| formula | symmetry | system | theory | remark | result |
|---|---|---|---|---|---|
| R-3m PtCoO2(0001) on Fd-3m C(111) | - | - | ML-r2SCAN+rVV10 | this method failed a lab check | W_sep 6.3 J/m² |
| Mo3Os on amorphous HfO2 | - | - | ML-r2SCAN | a learned potential made the glass | work per unit area to separate the interface without relaxation 2.9 J/m² |
| tetragonal Ga3AgAs2Te2 | P-4m2 | - | ML-r2SCAN and r2SCAN+rVV10 | - | static ε_r 13 |
| amorphous 64.9SiO2·27.7B2O3·7.4Li2O | - | - | ML-r2SCAN+rVV10 | a learned potential made the glass | mass density (ρ) 2.1 g/cm3 |
| orthorhombic Ag2O3 (010) on cubic InSb (110) | - | - | ML-r2SCAN+rVV10 with HSE06 band edges | - | ΔE_v (Ag2O3 relative to InSb) -1.4 eV |
| rhombohedral RhCsH4 (10-14) surface | R-3 | from the bulk band edges | ML-HSE06 | - | valence band maximum below the vacuum level 5.3 eV |
| orthorhombic ScNa2SbS4 | Imma | - | ML-r2SCAN and r2SCAN+rVV10 | - | electronic dielectric constant 7.3 |
| monoclinic Co7Si2 (101) surface | C2/m | - | ML-RPBE | - | DFT-RPBE adsorption energy E_ads of Cl -1.0 eV |
| tetragonal zinc germanium phosphide (ZnGeP2) | I-42d | native P interstitial (P_i) | ML-HSE06 | further charges may be stable | transition level ε(+/0) measured from the VBM 0.9 eV |
| trigonal CeSiI | P-3m1 | neutral missing Ce atom (v_Ce), Ce-rich chemical potentials | ML-r2SCAN+rVV10 | - | defect formation energy 4.1 eV |
| orthorhombic Y4La6Si5C5 | Cmcm | - | ML-r2SCAN | - | bulk modulus B 78 GPa |
| Ti11W5N15 | P4mm | neutral N vacancy, N-rich | ML-PBEsol | - | defect formation energy 0.5 eV |